Estimates, from a fitted model

For each compound: ML-estimated band gap [eV]; ML-estimated thermal conductivity [W/mK]
NaY(W2O5)2: 1.1 3.8
LiLaGe0.6Si0.4S4: 3.4 1.3
AlC0.003As0.997: 2.1 76
VZnSe3: 0.8 1.2
Sr3Fe(PO4)3: 3.0 2.7
Mg2AsCl: 2.5 3.1
In0.98Ga0.02As: 0.42 14
Rb2Ca5AsBr7Cl2: 3.1 0.9
KIn(SO3)2: 4.8 2.0
WOS0.4H0.2: 1.1 4.6
CsSe: 2.0 0.69
Dy0.3Nd1.7SO2: 4.1 5.1
Cs2CuS2(H2O)2 (Cccm): 2.7 0.8
In3AsSe6: 1.6 0.70
LiSnN: 1.5 6.2
TlBiW2S6: 1.1 1.3
Co2Re3O8: 1.4 5.0
Sn0.36Ca0.64S: 2.2 1.6
Ba3InSe4Br0.5Cl0.5: 2.8 0.59
AgHg3BiS6: 1.3 0.44
SmB7P2O17: 7.4 3.6
CsTl3I3O6F7: 4.1 0.43
Cs0.95Tl0.05CdI3: 3.0 0.30
TeI2: 1.5 0.9